Surrogate-model predictions

With surrogate r2SCAN+rVV10, we obtain for Fm-3m NbN(100) on Pnma MoGe2(001) a work of separation W_sep of 2.37 J/m^2.
Calculations on the fcc Co(111)/cubic ZrO₂(111) interface with surrogate r2SCAN+rVV10 (remark: this method failed a lab check: work of separation) yield a work of separation W_sep of 1.19 J/m^2.
Calculations on the PtTe₂(0001)/RuAl₂(001) interface with surrogate r2SCAN+rVV10 (remark: this method failed a lab check: work of separation) yield a work of separation W_sep of 1.2 J/m^2.
Calculations on the Co₂MnGa(111)/Ru(0001) interface with surrogate r2SCAN+rVV10 yield a work of separation W_sep of 4.78 J/m^2.
With surrogate r2SCAN+rVV10, we obtain for the ScPt₃(100)/TaSi₂(0001) interface a work of separation W_sep of 4.67 J/m^2.
With surrogate r2SCAN+rVV10, we obtain for the ZrSi(001)/InF₃(10-14) interface (remark: this method failed a lab check: work of separation) a work of separation W_sep of 2.21 J/m^2.
Calculations on Fm-3m Co(100) on I4/mmm Gd2BiO2(001) with surrogate r2SCAN+rVV10 yield a work of separation W_sep of 2.82 J/m^2.
With surrogate r2SCAN+rVV10, we obtain for the PdTe₂(0001)/HfW₂(111) interface a work of separation W_sep of 3.06 J/m^2.
With surrogate r2SCAN+rVV10, we obtain for the Hf₂Si(001)/Sc₃InN(100) interface a work of separation W_sep of 3.28 J/m^2.
Calculations on the Pt₂B(0001)/ZnAs(010) interface with surrogate r2SCAN+rVV10 (remark: this method failed a lab check: work of separation) yield a work of separation W_sep of 2.25 J/m^2.
With surrogate r2SCAN+rVV10, we obtain for the ScRh₃(100)/Cu₂CdSnTe₄(001) interface (remark: this method failed a lab check: work of separation) a work of separation W_sep of 2.56 J/m^2.
With surrogate r2SCAN+rVV10, we obtain for the monoclinic Al₂O₃(100)/CaGa₄O₇(100) interface a work of separation W_sep of 1.6 J/m^2.
Calculations on the Yb(111)/MnAl(001) interface with surrogate r2SCAN+rVV10 yield a work of separation W_sep of 2.28 J/m^2.
With surrogate r2SCAN+rVV10, we obtain for I4/mcm Hf2Si(101) on Pm-3m YbPd(110) a work of separation W_sep of 2.63 J/m^2.
Calculations on R-3m Bi4Se3(0001) on Cmc21 Ag5SbS4(110) with surrogate r2SCAN+rVV10 (remark: this method failed a lab check: work of separation) yield a work of separation W_sep of 0.38 J/m^2.
Calculations on the SrMg(110)/δ-NbN(100) interface with surrogate r2SCAN+rVV10 yield a work of separation W_sep of 1.51 J/m^2.
Calculations on the Ta₂Se(001)/SrTl(110) interface with surrogate r2SCAN+rVV10 yield a work of separation W_sep of 0.82 J/m^2.
With surrogate r2SCAN+rVV10, we obtain for the Sb(0001)/NbAu₂(10-11) interface a work of separation W_sep of 1.35 J/m^2.
With surrogate r2SCAN+rVV10, we obtain for the LiPd(10-11)/ThTe(110) interface a work of separation W_sep of 1.89 J/m^2.
With surrogate r2SCAN+rVV10, we obtain for the TaSi₂(0001)/Fe₃Al(110) interface a work of separation W_sep of 4.28 J/m^2.
With surrogate r2SCAN+rVV10, we obtain for the Ti(0001)/PtGe₂(010) interface a work of separation W_sep of 3.58 J/m^2.
Calculations on Pm-3m TbHg(110) on R-3c LaAlO3(10-14) with surrogate r2SCAN+rVV10 (remark: this method failed a lab check: work of separation) yield a work of separation W_sep of 1.93 J/m^2.
Calculations on P6/mmm CoSn(10-10) on Im-3m Na(110) with surrogate r2SCAN+rVV10 yield a work of separation W_sep of 1.29 J/m^2.
Calculations on the LaPt₂(110)/VRh₃(100) interface with surrogate r2SCAN+rVV10 yield a work of separation W_sep of 3.75 J/m^2.